These calculated values have been blurred a little, so none is exact.

The electron barrier from BiClTe into GeI2 for 1L-GeI2/1L-BiClTe, according to approximate r2SCAN+rVV10 with HSE06 band edges, is about 0.64 eV.
Evaluating the electron barrier from Si0.0625Ge0.9375 into In0.5Al0.5P for the SiGe (Ge fraction 0.9375)/InAlP (In fraction 0.5) heterojunction, strained to Ge (110) (remark: this method failed a lab check: barrier for electrons) with approximate HSE06+SOC gives about -0.1 eV.
With the approximate HSE functional, the E_CBM - E(-1/-2) for the zinc-nitrogen pair (ZnGa–NO) in beta-gallium oxide works out to 1.12 eV.
Based on approximate r2SCAN (VASP, on a learned potential's structure, coarse mesh), the mean segregation energy ΔE_seg per point defect for a Σ13(134) CSL boundary in Mo with solute O placed interstitially at site no. 1 is estimated at about -2.53 eV.
The approximate HSE functional places the binding energy E_b for neutral defects (> 0 is attractive) for the phosphorus-germanium pair (PSi–GeSi) in diamond cubic silicon (Fd-3m) at about 0.07 eV.
When silicon sitting on aluminum or indium sites where the In0.5Al0.5As layer meets the underlying InP(001) (1.43×10¹⁴ per cm²) is treated with approximate HSE, the total energy with the impurity replacing In in the first atomic layer of InP minus that with it at the main interface site is about 0.10 eV.
At the approximate HSE level, the binding energy E_b for (C_O–Mg_Si)′ from C_O× + Mg_Si′ (> 0 is attractive) for the magnesium-carbon pair (MgSi–CO) in α-quartz silica (P3_221) is 1.9 eV.
Method: approximate r²SCAN; property: energy to transfer the dopant from the In0.5Ga0.5As interior to the interface; structure: the In0.5Al0.5As/In0.5Ga0.5As(001) heterojunction with an interfacial S_As defect (0.72×10¹⁴ per cm²); value: about 0.0 eV.
